Estimated by a model fitted to DFT

At the ML-r2SCAN+rVV10 level, hexagonal MoTe2(0001) on Na2Te(111) shows a work of separation of 0.2 J/m².